Calculated results with some random noise added

approximate DFT-r2SCAN predicts that C migration by the interstitial mechanism in Ga2O3 (space group C2/m) (β-phase, charge 0) has an Em along [0 1 0] of 1.74 eV. approximate DFT-HSE06 gives migration of the Ag interstitial in ZnO (singly positive) a migration barrier within the (0 0 1) plane of 0.57 eV. approximate DFT-r2SCAN predicts that V_Mg-mediated Sn_Mg diffusion in MgO (net charge 0) has a ΔEm for 3D migration of 3.42 eV. approximate DFT-HSE06 predicts that migration of the Cr interstitial in rhombohedral YOF (triply positive, unpaired electrons: 3) (remark: r2SCAN's barrier changed by +0.56 eV from the smaller supercell to the larger, so it may not be converged in the cell's size; In r2SCAN the search met a form with two or more host atoms on other elements' sites, 2.6 eV under the path's top) has a migration barrier within the (0 0 1) plane of 3.1 eV. approximate DFT-HSE06 gives Sn migration by the interstitial mechanism in Si3N4 (space group P63/m) (β-phase, charge 0) an Em along [0 0 1] of 0.23 eV. approximate DFT-r2SCAN gives migration of the Mo interstitial in garnet Y3Al5O12 (triply positive, unpaired electrons: 3) a ΔEm for 3D migration of 1.58 eV. approximate DFT-r2SCAN gives V_Al-mediated Ga_Al diffusion in AlAs (triply negative) a ΔEm for 3D migration of 2.26 eV. approximate DFT-r2SCAN gives V_O-mediated S_O diffusion in α-quartz GeO2 (doubly positive) an Em along [0 0 1] of 2.88 eV. approximate DFT-r2SCAN gives V_Si-mediated Sn_Si diffusion in 3C-SiC (singly positive, unpaired electrons: 1) a ΔEm for 3D migration of 7.3 eV. approximate DFT-HSE06 predicts that migration of the Zr interstitial in wurtzite BeO (doubly positive) (remark: If the spin changes on the way, to 2 unpaired electrons, the barrier in r2SCAN could be as low as 1.98 eV) has a migration barrier within the (0 0 1) plane of 2.24 eV. approximate DFT-HSE06 predicts that migration of the Ge interstitial in cuprite Cu2O (net charge 0) (remark: The lowest form's or the saddle's largest moves, in the smaller cell and then in HSE06, add up to over 0.8 Å, so HSE06's value is less sure) has a ΔEm for 3D migration of 0.78 eV. approximate DFT-r2SCAN gives migration of the C interstitial in ordered zinc blende In0.5Ga0.5As (doubly positive) a migration barrier within the (0 0 1) plane of 0.77 eV. approximate DFT-r2SCAN predicts that V_Au-mediated Ru_Au diffusion in Au has a ΔEm for 3D migration of 1.14 eV. approximate DFT-r2SCAN gives migration of the Ta interstitial in GaP (net charge 0, unpaired electrons: 1) (remark: The search reached its limit of time before it had tried every likely hop, so a lower path is likelier than usual; If the spin changes on the way, to 3 unpaired electrons, the barrier in r2SCAN could be as low as 1.66 eV; If the spin changes on the way, to 3 unpaired electrons, the barrier in HSE06 could be as low as 1.70 eV) a ΔEm for 3D migration of 2.41 eV. approximate DFT-r2SCAN gives migration of the Hf interstitial in fluorite-type CaF2 (net charge +4) (remark: 3 of the search's elastic bands or relaxations gave no result, which could hide a lower path; In r2SCAN a form with the displaced host atom further from the guest, or the host further rearranged, lies up to 0.7 eV below the lowest compact form; The r2SCAN search in 324 sites also met a path whose top is at only about 2.3 eV) a ΔEm for 3D migration of 2.48 eV. approximate DFT-HSE06 predicts that Cu migration by the interstitial mechanism in HfSiO4 (space group I41/amd) (zircon-type, charge +2, unpaired electrons: 1) has an Em along [0 0 1] of 0.63 eV. approximate DFT-r2SCAN gives Sb migration by the interstitial mechanism in ZrO2 (space group P21/c) (monoclinic, charge -1) a migration barrier within the (1 0 0) plane of 1.64 eV. approximate DFT-r2SCAN gives migration of the N interstitial in Cu a ΔEm for 3D migration of 0.9 eV. approximate DFT-r2SCAN gives migration of the As interstitial in hexagonal La2O3 (triply positive) (remark: The lowest form's or the saddle's largest moves, in the smaller cell and then in HSE06, add up to over 0.8 Å, so HSE06's value is less sure) a migration barrier within the (0 0 1) plane of 2.06 eV. approximate DFT-r2SCAN predicts that V_Ni-mediated Mg_Ni diffusion in fluorite-type NiSi2 (remark: In r2SCAN the search met a form with two or more host atoms on other elements' sites, 2.6 eV under the path's top; The r2SCAN search in 96 sites also met a path whose top is at only about 3.5 eV) has a ΔEm for 3D migration of 3.92 eV. approximate DFT-r2SCAN gives Sc migration by the vacancy mechanism in Al2O3 (space group C2/m) (θ-phase, on Al's site, paired with a vacancy of Al, charge -3) an Em along [0 1 0] of 3.04 eV. approximate DFT-r2SCAN gives migration of the Au interstitial in bixbyite Y2O3 (singly positive) a ΔEm for 3D migration of 1.06 eV. approximate DFT-HSE06 gives migration of the Ti interstitial in Si (singly positive, unpaired electrons: 3) a ΔEm for 3D migration of 1.8 eV.